ML estimates for materials that may not exist (not simulated directly).

| Formula | Symmetry | Case | Functional | Result |
|---|---|---|---|---|
| Fd-3m MgAl2O4(100) on Fd-3m Ge(100) | - | - | ML-r2SCAN+rVV10 with HSE06 band edges | VBO (film relative to the substrate) -4.4 eV |
| KDy(Ge2O4)(SO4)·H2O | No. 14 | - | ML-r2SCAN+rVV10 | hole effective mass mp* 12 mₑ |
| Ga2TlP3 | No. 119 | (001) surface plane | ML-DFT (r2SCAN) | surface energy per unit area 0.8 J m-2 |
| TaPt12Al3 | No. 123 | - | ML-DFT (r2SCAN) | plasma frequency ωp 2.8 eV |